formula, space group, functional, r2SCAN band gap without spin-orbit coupling [eV]
monoclinic CsKGeTeS₂, #12, ML-DFT (r2SCAN), 1.79